Approximate values from a learned model

Q: What does ML-r2SCAN shifted to the HSE06 gap give for TaScCd$_2$O$_6$ [P2$_1$/c, no. 14]?
A: The refractive index at long wavelengths is 2.1.